Estimates, from a fitted model

Columns: ML-estimated dielectric constant; ML-estimated formation enthalpy [eV/atom]; ML-estimated linear coefficient of thermal expansion [10⁻⁶/K]; ML-estimated band gap [eV]
SSiP2 (space group I-42d) = 10 -0.38 9 1.65
Ba2Co6O11 = 13 -1.70 11 1.00
LuCrBi5IO10 = 33 -1.73 13 1.81
BiInS3 (space group Pnma) = 35 -0.52 13 1.35
Sr3CaSb2S9 (space group P-3m1) = 14 -1.41 16 1.97
ZnH8I2O10 = 7.2 -0.81 27 4.32
Cs2Ca3C5O14 = 6.9 -2.28 21 6.49
Ba2CeO4 = 22 -3.36 10 3.76
FeCuGe6Bi4O20 = 14 -1.63 7.2 2.77
Li6Fe2C4WO16 = 9 -1.95 17 2.76
Fe1.9Au0.1O3 = 22 -1.63 9 2.14
ReC2Br2NO3 = 5.2 -0.68 20 2.56
OsCl2S = 7.8 -0.53 22 1.19
Li2C0.92Ge0.08O3 = 6.0 -2.11 25 6.79
TiNbBiO6 = 90 -2.56 6.2 3.01
TiCoTeO6 = 17 -1.93 7.8 2.20
TbNiO3 = 22 -2.52 11 0.33
LaFeSe3 = 25 -1.35 15 0.39
La5LuHf2Mg2O15 = 26 -3.72 9 5.38
Ba2La0.036NbIn0.6Co0.4O6.05 = 28 -2.87 10 2.25
In2NiO4 = 11 -1.71 9 2.60
Gd2ZrCoS6 = 25 -1.80 13 0.83
CsCaTl2Br5 = 13 -1.61 33 3.76
Ca0.85Ba0.15Co0.92Al0.16Si1.92O6 = 8 -2.94 10 3.89